According to ML-r2SCAN + SOC, Ba2Li2Ag2WS9 (space group #15) has a conduction-band spin splitting Δc of 0 meV. According to ML-r2SCAN + SOC, KCaScBr6 (space group #163) has a conduction-band spin splitting Δc of 0 meV. At the ML-r2SCAN + SOC level, C16H12F5NO2 (space group #4) shows a conduction-band spin splitting Δc of 0 meV. At the ML-r2SCAN + SOC level, C12H12N2OS (space group #14) shows a conduction-band spin splitting Δc of 0 meV. At the ML-r2SCAN + SOC level, RbTl2Zn2F7 (space group #139) shows a conduction-band spin splitting Δc of 0 meV. According to ML-r2SCAN + SOC, K3CO2(SO4)2 (space group #4) has a conduction-band spin splitting Δc of 0 meV. At the ML-r2SCAN + SOC level, Cs2Ba2SrAl4F20 (space group #14) shows a conduction-band spin splitting Δc of 0 meV. According to ML-r2SCAN + SOC, NaZr13O33 (space group C2/m) has a conduction-band spin splitting Δc of 0 meV. At the ML-r2SCAN + SOC level, Ca4Pt4S3O9 (space group #126) shows a conduction-band spin splitting Δc of 0 meV. According to ML-r2SCAN + SOC, NaCaIrF8 (space group #8) has a conduction-band spin splitting Δc of 5 meV. According to ML-r2SCAN + SOC, KRb2CdH5 (space group #140) has a conduction-band spin splitting Δc of 0 meV. At the ML-r2SCAN + SOC level, BaMg(SO4)2 (space group P-3m1) shows a conduction-band spin splitting Δc of 0 meV.